Estimated by a model fitted to DFT

At the ML-predicted r2SCAN+rVV10 level, tetragonal Hf3Si2(100) on tetragonal copper gallium telluride (110) (remark: this method failed a lab check: work of separation) shows an interface separation energy of 2 J m-2.
At the ML-predicted r2SCAN+rVV10 level, P63/mmc PdTe(10-11) on I4/mmm Pt2Si(101) shows an interface separation energy of 1.92 J m-2.
According to ML-predicted r2SCAN+rVV10, zirconium(0001) in contact with Ti-ended titanium aluminum carbide 312 (0001) (remark: this method has passed no lab check, and failed one on pairs that react) has a work of interfacial separation per unit area of 3.92 J m-2.
According to ML-predicted r2SCAN+rVV10, cubic TmMg(110) on cubic copper tantalum sulfide (110) (remark: this method failed a lab check: work of separation) has an interface separation energy of 2.05 J m-2.
According to ML-predicted r2SCAN+rVV10, silica(101) [P4_12_12] on orthorhombic distrontium germanide (001) has an interface separation energy of 2.75 J m-2.
At the ML-predicted r2SCAN+rVV10 level, fcc actinium(111) on cubic silicon(111) (remark: this method failed a lab check: work of separation) shows an interface separation energy of 3.09 J m-2.
According to ML-predicted r2SCAN+rVV10, tetragonal copper dialuminide (110) on cubic yttrium monoselenide (100) has an interface separation energy of 1.64 J m-2.
At the ML-predicted r2SCAN+rVV10 level, tetragonal tantalum phosphide (101) on L21 Co2FeAl(111) shows an interface separation energy of 4.14 J m-2.
According to ML-predicted r2SCAN+rVV10, Cmcm CaAg(001) on Pnma NiGe(101) has an interface separation energy of 2.13 J m-2.
At the ML-predicted r2SCAN+rVV10 level, lead(001) in contact with tantalum(V) nitride (011) (remark: this method failed its lab check) shows a work of interfacial separation per unit area of 0.71 J m-2.
At the ML-predicted r2SCAN+rVV10 level, cubic LuMg(110) on orthorhombic platinum silicide (011) shows an interface separation energy of 2.99 J m-2.
According to ML-predicted r2SCAN+rVV10, P-62m TaN(10-10) on R-3m Sr3V2O8(01-12) (remark: this method failed a lab check: work of separation) has an interface separation energy of 1.81 J m-2.
According to ML-predicted r2SCAN+rVV10, tetragonal Zr3Te(110) on cubic calcium(110) has an interface separation energy of 1.73 J m-2.
According to ML-predicted r2SCAN+rVV10, Pmn21 Cu2MgSiS4(010) on I-42m Ag2ZnSnS4(110) has an interface separation energy of 0.51 J m-2.
At the ML-predicted r2SCAN+rVV10 level, ZrSi2-type hafnium digermanide (010) on cubic vanadium nitride (100) shows an interface separation energy of 2.08 J m-2.
At the ML-predicted r2SCAN+rVV10 level, I4/mmm NbGa3(101) on Cmc21 Si2N2O(100) (remark: this method failed a lab check: work of separation) shows an interface separation energy of 2.55 J m-2.